- Ra2CdNpO6(110) (Fm-3m, no. 225): ML-RPBE energy of carbon adsorption with the revised Perdew–Burke–Ernzerhof (RPBE) functional 3.93 eV
- Ni2Co(0001) (P-3m1, no. 164): ML-RPBE DFT-RPBE CO adsorption energy -1.33 eV
- SrLaAl(023) (Cmcm, no. 63): ML-RPBE energy of chlorine adsorption with the revised Perdew–Burke–Ernzerhof (RPBE) functional -2.75 eV
- Be4Cr2C5N(10-10) (P6_3/mmc, no. 194): an ML model of the study of adsorption in HSE06 (starting from r2SCAN's structures) energy of nitrogen adsorption with the Heyd–Scuseria–Ernzerhof (HSE06) functional -0.49 eV
- MnFe5Al2(100) (P4/mmm, no. 123): an ML model of the study of adsorption in HSE06 (starting from r2SCAN's structures) energy of carbon adsorption with the Heyd–Scuseria–Ernzerhof (HSE06) functional 1.48 eV
- In3B4(100) (C2/m, no. 12): an ML model of the study of adsorption in HSE06 (starting from r2SCAN's structures) energy of hydrogen adsorption with the Heyd–Scuseria–Ernzerhof (HSE06) functional 0.26 eV
- Pd6Au3Be2Zn4(101) (I4/mmm, no. 139): ML-r2SCAN DFT-r2SCAN CO adsorption energy -1.20 eV
- NiGeSb(111) (P4/nmm, no. 129): ML-BEEF-vdW, on RPBE's structures E_ads of CH3 (BEEF-vdW) 0.79 eV